Rough figures, taken from calculations and perturbed at random.

Here the binding energy (positive = bound) for E$_{F}$ at the CBM for the (N$_{O}$ + Ti$_{Zr}$) complex in baddeleyite (zirconia) is given by approximate HSE as about -0.82 eV.
Within approximate r2SCAN (VASP, unrelaxed, k points: 4), the ΔSBH for electrons for Al for Si in the film (site 1, with 2 Ti and 4 Si as neighbours) at a contact of amorphous Ti0.50Si0.50 on Si, sample 6 comes to about 0.15 eV.
Approximate dielectric-dependent hybrid + SOC CBO (BiAl$_{0.5}$Y$_{0.5}$O$_{3}$ relative to KTa$_{0.5}$Nb$_{0.5}$O$_{3}$) for the junction between KTa₀.₅Nb₀.₅O₃ and BiAl₀.₅Y₀.₅O₃ on a (001) SrTiO₃ substrate (remark: this method failed a lab check: barrier for electrons): about 0.37 eV.
With the approximate HSE functional, the energy of the interstitial configuration in the interior of the Si$_{0.75}$Ge$_{0.25}$ layer, measured from the primary interface site for interstitial O at the Si$_{0.75}$Ge$_{0.25}$/Si(110) interface (1.19 × 10¹⁴ atoms per square centimeter) (remark: the alloy is an ordered stand-in) works out to -0.01 eV.
The approximate r²SCAN functional places the upper bound on the 3D migration barrier for interstitial tin (Sn$_{i}$) diffusion in θ-alumina (neutral charge state) at about 3.1 eV.
For the In$_{0.5}$Al$_{0.5}$As/In$_{0.5}$Ga$_{0.5}$As(001) heterojunction with an interfacial O_As defect (1.44 × 10¹⁴ atoms per square centimeter), the shift in band alignment of In$_{0.5}$Al$_{0.5}$As with respect to In$_{0.5}$Ga$_{0.5}$As expected from approximate r²SCAN is about 0.0 eV.
Approximate HSE06 + SOC | the Si$_{0.4375}$Ge$_{0.5625}$–Ge heterointerface, pseudomorphic on Si$_{0.5}$Ge$_{0.5}$(001) | VBO (Si$_{0.4375}$Ge$_{0.5625}$ relative to Ge) | -0.56 eV
In the case of CaHCl(001) covered by AlP(100), the VBO (AlP relative to CaHCl) from approximate r2SCAN+rVV10 with HSE06 band edges is about 2.40 eV.
For interstitial Cl at the Si$_{0.75}$Ge$_{0.25}$/Si(001) interface (1.69 × 10¹⁴ atoms per square centimeter) (remark: the alloy is an ordered stand-in), the approximate r²SCAN energy change on moving the impurity from bulk silicon to the interface is about 0.0 eV.
If approximate r2SCAN+rVV10 with HSE06 band edges is used for P-4m2 AlInAs2(100) [zincblende (110)] on P42/nmc ZrO2(100), the resulting CBO (AlInAs$_{2}$ relative to ZrO$_{2}$) is about -0.35 eV.
